# Properties predicted by machine learning for known or invented materials (not first-principles results)

Zn3GeO (Pm-3m), Zn vacancy migration, ion charge: 2, path: the easiest / ML-r2SCAN on a learned potential's paths / diffusion barrier: 0.3 eV
Sr-Au-Tl compound SrAu4Tl6 (P-6m2), Sr vacancy migration, path: the easiest / ML-r2SCAN on a learned potential's paths / diffusion barrier: 2.0 eV
Ba4HfTi3O12 (barium hafnium titanium oxide) (I4mm), O vacancy migration, ion charge: -2, path: the easiest / ML-HSE06 on a learned potential's paths / diffusion barrier: 0.6 eV
Nd3GdY4Sc8O24 (Pbam), O vacancy migration, ion charge: -2, path: the easiest / ML-r2SCAN on a learned potential's paths / diffusion barrier: 0.5 eV
HgGa2O4 (Fd-3m), O migration by the vacancy mechanism, charge: -2, path: the easiest / ML-r2SCAN on a learned potential's paths / diffusion barrier: 0.7 eV
FeTiSbO6 (Pbcm), O interstitial migration, ion charge: -2, path: the easiest / ML-HSE06 on a learned potential's paths / diffusion barrier: 1.1 eV
HgGa4As4Se (R3m), Hg vacancy migration, ion charge: 2, path: the easiest / ML-HSE06 on a learned potential's paths / diffusion barrier: 0.9 eV
NbTa3N4 (niobium tantalum nitride) (I4/mmm), N vacancy migration, path: the easiest / ML-r2SCAN on a learned potential's paths / diffusion barrier: 2.1 eV
CaGe4O9 (C2), Ca interstitial migration, ion charge: 2, path: the easiest / ML-r2SCAN on a learned potential's paths / diffusion barrier: 1.4 eV
MgCu2O4 (magnesium copper oxide) (I41/a), O vacancy migration, ion charge: -2, path: the easiest / ML-r2SCAN on a learned potential's paths / diffusion barrier: 1.1 eV
NiAl2O4 spinel, O vacancy migration, ion charge: -2, path: the easiest / ML-r2SCAN on a learned potential's paths / diffusion barrier: 1.0 eV
NaLi2La3H6O3 (R-3), H interstitial migration, ion charge: 2, path: the easiest / ML-HSE06 on a learned potential's paths / diffusion barrier: 0.6 eV